Estimated by a model fitted to DFT

compound; method; remark; work of separation [J/m²]
Hf₃Al₃C₅(0001)/InAs(111)A interface; estimated r2SCAN+rVV10; this method failed a lab check: work of separation; 1.78